Machine-learning estimates, not calculations

## P63/mmc Mg(0001) on Cmce KO(111)
estimated r²SCAN+rVV10 results
remark: this method failed a lab check: work of separation
work of separation per unit area: 0.26 J/m^2

## Fm-3m Pt(111) on Fd-3m LaNi2(111)
estimated r²SCAN+rVV10 results
work of separation per unit area: 4.06 J/m^2